Predictions of a model fitted to DFT for known or invented materials:

Compound  Space group  Case  Method  Lattice contribution to thermal conductivity in the isotopically pure limit [W/(m·K)]
Ag₁₂Mo₄O₁₇  R3̄m  temp. 300 K  ML-r2SCAN+U  0.64
BaTl2GeSe4  P-1  at 300 K  ML-r2SCAN+rVV10  0.33